A fitted model's guesses for possibly hypothetical materials (not first-principles results)

| Compound | Functional | Remark | Conduction band offset (CBO, barrier for electrons) [eV] |
|---|---|---|---|
| amorphous Zr0.9Zn0.1O1.9 on Ge | ML-r2SCAN with hybrid band edges | a learned potential made the glass; this method failed a lab check | 2.15 |
| interface between a-Zr0.7Ga0.3O1.13N0.48 and GaN | ML-r2SCAN with hybrid band edges | a learned potential made the glass; this method failed a lab check | 0.82 |